Surrogate-model predictions

1. Pbcn Rh2O3(100) on I41/a SrMoO4(001): ML-predicted r2SCAN+rVV10 ideal work of separation 1.94 J/m2
2. tetragonal Nb5Te4 (100) on TiO2 (101) (I41/amd): ML-predicted r2SCAN+rVV10 (remark: this method failed a lab check: work of separation) ideal work of separation 0.61 J/m2
3. cubic Ti3AlN (110) on cubic YSe (100): ML-predicted r2SCAN+rVV10 ideal work of separation 2.36 J/m2
4. trigonal Ta2N (0001) on hexagonal V2GaC (0001): ML-predicted r2SCAN+rVV10 ideal work of separation 6.64 J/m2
5. orthorhombic GdScO3 (100) on tetragonal Si3Ge (112) [diamond structure (110)]: ML-predicted r2SCAN+rVV10 ideal work of separation 2.04 J/m2
6. Cr (110)–NbC (110) (rock salt structure) interface: ML-predicted r2SCAN+rVV10 (remark: this method has passed no lab check, and failed one on pairs that react) ideal work of separation 4.35 J/m2
7. rhombohedral KBiS2 (10-14) on orthorhombic FeAs2 (101): ML-predicted r2SCAN+rVV10 ideal work of separation 0.97 J/m2
8. hexagonal Sr (10-10) on trigonal GaPO4 (0001): ML-predicted r2SCAN+rVV10 (remark: this method failed a lab check: work of separation) ideal work of separation 3.2 J/m2
9. cubic Ta3Al2C (110) on cubic LaPd3 (110): ML-predicted r2SCAN+rVV10 ideal work of separation 4.41 J/m2
10. tetragonal MgSiAs2 (100) on orthorhombic RuP2 (010): ML-predicted r2SCAN+rVV10 ideal work of separation 1.7 J/m2
11. P4/mmm TiAlN2(110) [rock salt (100)] on I4/mmm Pt2Si(100): ML-predicted r2SCAN+rVV10 ideal work of separation 2.04 J/m2
12. cubic NiAl (110) on orthorhombic CoGe2 (110): ML-predicted r2SCAN+rVV10 ideal work of separation 2.75 J/m2
13. P6/mmm ThNi2(10-11) on P-421c Pd4S(001): ML-predicted r2SCAN+rVV10 ideal work of separation 3.83 J/m2
14. orthorhombic MgSiN2 (010) on monoclinic Ta2O5 (100): ML-predicted r2SCAN+rVV10 ideal work of separation 2.78 J/m2
15. hexagonal V2GaC (10-10) on orthorhombic BaAg2 (011): ML-predicted r2SCAN+rVV10 ideal work of separation 1.15 J/m2
16. trigonal SiTe2 (0001) on cubic DyH2 (111): ML-predicted r2SCAN+rVV10 ideal work of separation 1.58 J/m2
17. Pm-3m LaMg(100) on Fd-3m ZrMo2(100): ML-predicted r2SCAN+rVV10 ideal work of separation 2.87 J/m2
18. cubic Rh (110) on W (100) (Im-3m): ML-predicted r2SCAN+rVV10 ideal work of separation 5.94 J/m2
19. orthorhombic Zr2Se (100) on cubic YZn (110): ML-predicted r2SCAN+rVV10 ideal work of separation 1.85 J/m2
20. cubic CdTe (100) on cubic BP (100): ML-predicted r2SCAN+rVV10 ideal work of separation 1.56 J/m2
21. P63/mmc Pt2B(0001) on Cmcm ZrSi2(001): ML-predicted r2SCAN+rVV10 ideal work of separation 3.74 J/m2
22. monoclinic Ni3Sn4 (100) on orthorhombic AlInN2 (100) [wurtzite (11-20)]: ML-predicted r2SCAN+rVV10 (remark: this method failed a lab check: work of separation) ideal work of separation 2.31 J/m2
23. cubic Ag (100) on hexagonal LiPd (0001): ML-predicted r2SCAN+rVV10 ideal work of separation 2.38 J/m2
24. rhombohedral KTbS2 (10-14) on tetragonal CdSnAs2 (110): ML-predicted r2SCAN+rVV10 ideal work of separation 0.49 J/m2